ML estimates for known or invented materials (not simulated directly).

When CrTi23O48 (P1) is calculated with ML-DFT-HSE06, the estimated E_gap is 2.51 eV.
When LuTaO4 (P2/c) is calculated with ML-DFT-HSE06, the estimated E_gap is 5.78 eV.
When MgAl4V3B4O16 (Pnma) is calculated with ML-DFT-HSE06, the estimated E_gap is 3.85 eV.
We ran ML-DFT-HSE06 on AgCuPd2F8 (C2/m) and found that its estimated E_gap is 0.52 eV.
We ran ML-DD-r²SCANH on GaNbO4 (Cmcm) and found that its estimated E_gap is 6.42 eV.
When Sr2ZnAs2 (Cmc2_1) is calculated with ML-DFT-HSE06, the estimated E_gap is 1.16 eV.
When Mn3S4 (Fd-3m) is calculated with ML-DFT-HSE06, the estimated E_gap is 0.00 eV.
When SrCa3Ge8P8 (P-4) is calculated with ML-DFT-HSE06, the estimated E_gap is 1.32 eV.
When AmHf2FeMo6NO13 (Pm) is calculated with ML-DFT-HSE06, the estimated E_gap is 1.00 eV.
We ran ML-DFT-HSE06 on SrFeBr6 (C2) and found that its estimated E_gap is 0.54 eV.
When Sr3Li4Ge3O11 (P-1) is calculated with ML-DFT-HSE06, the estimated E_gap is 5.50 eV.
When NaBe2F5 (P4_2/nbc) is calculated with ML-DFT-HSE06, the estimated E_gap is 9.83 eV.
When Na2SbAsTe4 (P2/m) is calculated with ML-DFT-HSE06, the estimated E_gap is 0.96 eV.
We ran ML-HSE06+D3 on Al2InGaTe2S4 (P1) and found that its estimated E_gap is 2.76 eV.
We ran ML-DFT-HSE06 on Rb2TeOF4 (Cmcm) and found that its estimated E_gap is 6.52 eV.
We ran ML-GW (G0W0 from r²SCAN) on HfGe3O8 (P-1) and found that its estimated E_gap is 5.19 eV.
We ran ML-PBE0 on SrHPO3·H2O (P2_1/c) and found that its estimated E_gap is 8.41 eV.
We ran ML-DFT-HSE06 on Y2MgS3 (P-3m1) and found that its estimated E_gap is 0.00 eV.
We ran ML-DFT-HSE06 on Na4SiSnH12 (P4_2/mnm) and found that its estimated E_gap is 2.86 eV.
We ran ML-DFT-HSE06 on Sr3Ac2Sn4 (P2_1/c) and found that its estimated E_gap is 0.05 eV.
When Ir3Ti3Nb2Co5Ge5 (Imm2) is calculated with ML-DFT-HSE06, the estimated E_gap is 1.30 eV.
We ran ML-DFT-HSE06 on SnAs12Os9Pt2 (P1) and found that its estimated E_gap is 0.29 eV.
We ran ML-DFT-HSE06 on Nd2EuAmTe6 (Pnma) (remark: 4f levels left out) and found that its estimated E_gap is 0.00 eV.
We ran ML-DFT-HSE06 on HoAuTeS (Pnma) (remark: 4f levels left out) and found that its estimated E_gap is 1.49 eV.